Surrogate-model predictions

Pnma GeSe (100) on a Cmcm InBr (010) substrate by surrogate r2SCAN+rVV10 → W_sep 0.4 J/m²